Estimates, from a fitted model

For each compound: ML-estimated atomic volume [Å³ per atom]; ML-estimated formation enthalpy per atom [eV/atom]; ML-estimated highest phonon frequency ω_max [cm⁻¹]
KTaSiO5, 14.00, -2.99, 1147
Ag4K2Te3, 28.5, -0.52, 160
V2Pb2Te2O11, 14.53, -1.68, 918
As2S2O11, 11.80, -1.39, 1236
SrH7C3Se3Cl3O3, 16.04, -0.75, 3036
Cr2K14N8S, 23.0, -0.42, 837
Gd3.92Pr0.08Co2InGe4, 20.3, -0.76, 266
Hf2ON2, 12.50, -2.47, 753